* SiO₂–crystalline Mo₃TiC₄ interface: ML-r2SCAN meta-GGA (remark: a learned potential made the glass) unrelaxed work of separation 0.50 J m-2
* ZrO₂–Tc₃Sr interface: ML-r2SCAN meta-GGA (remark: a learned potential made the glass) unrelaxed work of separation 2.64 J m-2
* HfO₂–Au₃Ba interface: ML-r2SCAN meta-GGA (remark: a learned potential made the glass) unrelaxed work of separation 1.58 J m-2
* crystalline PdTa on amorphous SiO2: ML-r2SCAN meta-GGA (remark: a learned potential made the glass) unrelaxed work of separation 1.70 J m-2
* ZrO₂–largely disordered Cd interface, with 4.5 O/nm² at the interface: ML-r2SCAN meta-GGA (remark: a learned potential made the glass) unrelaxed work of separation 3.12 J m-2
* Al₂O₃–largely disordered AgAl interface: ML-r2SCAN meta-GGA (remark: a learned potential made the glass) unrelaxed work of separation 1.72 J m-2
* Al₂O₃–La₃Al interface: ML-r2SCAN meta-GGA (remark: a learned potential made the glass) unrelaxed work of separation 2.96 J m-2
* HfO₂–crystalline WTiC₂ interface, with 4.5 O/nm² at the interface: ML-r2SCAN meta-GGA (remark: a learned potential made the glass) unrelaxed work of separation 3.15 J m-2
* Al₂O₃–crystalline Ni₃ScC₄ interface, with 7 O/nm² at the interface: ML-r2SCAN meta-GGA (remark: a learned potential made the glass) unrelaxed work of separation 2.20 J m-2
* HfSiO₄–BePb interface, with 2 O/nm² at the interface: ML-r2SCAN meta-GGA (remark: a learned potential made the glass) unrelaxed work of separation 1.46 J m-2
* ZrO₂–largely disordered AlIr interface: ML-r2SCAN meta-GGA (remark: a learned potential made the glass) unrelaxed work of separation 3.27 J m-2
* SiO₂–Lu₃Mo interface: ML-r2SCAN meta-GGA (remark: a learned potential made the glass) unrelaxed work of separation 3.11 J m-2
* crystalline NiOs on amorphous ZrO2: ML-r2SCAN meta-GGA (remark: a learned potential made the glass) unrelaxed work of separation 1.83 J m-2
* HfO₂–Ir₃Zr interface: ML-r2SCAN meta-GGA (remark: a learned potential made the glass) unrelaxed work of separation 2.96 J m-2
* crystalline Zr3TiN4 on amorphous Al2O3 with 4.5 O/nm² between them: ML-r2SCAN meta-GGA (remark: a learned potential made the glass) unrelaxed work of separation 4.34 J m-2
* HfO₂–crystalline Be₃Cu interface: ML-r2SCAN meta-GGA (remark: a learned potential made the glass) unrelaxed work of separation 3.01 J m-2
* HfO₂–BiTi interface: ML-r2SCAN meta-GGA (remark: a learned potential made the glass) unrelaxed work of separation 1.23 J m-2
* HfO₂–largely disordered Zn interface: ML-r2SCAN meta-GGA (remark: a learned potential made the glass) unrelaxed work of separation 0.82 J m-2
* Al₂O₃–largely disordered AlBe interface: ML-r2SCAN meta-GGA (remark: a learned potential made the glass) unrelaxed work of separation 2.07 J m-2
* HfO₂–crystalline Ta₃Lu interface, with 7 O/nm² at the interface: ML-r2SCAN meta-GGA (remark: a learned potential made the glass) unrelaxed work of separation 3.23 J m-2
* ZrO₂–Al₃Mg interface: ML-r2SCAN meta-GGA (remark: a learned potential made the glass) unrelaxed work of separation 2.03 J m-2
* ZrO₂–Au₃Pt interface: ML-r2SCAN meta-GGA (remark: a learned potential made the glass) unrelaxed work of separation 0.69 J m-2
* Al₂O₃–Au₃Mg interface: ML-r2SCAN meta-GGA (remark: a learned potential made the glass) unrelaxed work of separation 1.32 J m-2
* Zn3Hf on amorphous HfO2: ML-r2SCAN meta-GGA (remark: a learned potential made the glass) unrelaxed work of separation 1.75 J m-2
* Al₂O₃–crystalline MoRu interface: ML-r2SCAN meta-GGA (remark: a learned potential made the glass) unrelaxed work of separation 2.30 J m-2
* Al3Ba on amorphous HfO2: ML-r2SCAN meta-GGA (remark: a learned potential made the glass) unrelaxed work of separation 1.75 J m-2
* HfO₂–crystalline PtTc interface: ML-r2SCAN meta-GGA (remark: a learned potential made the glass) unrelaxed work of separation 2.09 J m-2
* Al₂O₃–Nb₃V interface, with 2 O/nm² at the interface: ML-r2SCAN meta-GGA (remark: a learned potential made the glass) unrelaxed work of separation 2.62 J m-2
* HfSiO₄–Ta₃Mg interface: ML-r2SCAN meta-GGA (remark: a learned potential made the glass) unrelaxed work of separation 1.63 J m-2
* HfSiO₄–crystalline Nb₃Ti interface: ML-r2SCAN meta-GGA (remark: a learned potential made the glass) unrelaxed work of separation 2.56 J m-2
* Ag3Co on amorphous HfO2 with 4.5 O/nm² between them: ML-r2SCAN meta-GGA (remark: a learned potential made the glass) unrelaxed work of separation 2.64 J m-2
* Al₂O₃–Tc₃Ta interface: ML-r2SCAN meta-GGA (remark: a learned potential made the glass) unrelaxed work of separation 2.38 J m-2